At the ML-HSE06 level, a vacant sulfur site in AlPS (Pnma) (remark: further charges may be stable) shows a transition level above valence band (+1/0) of 0.58 eV.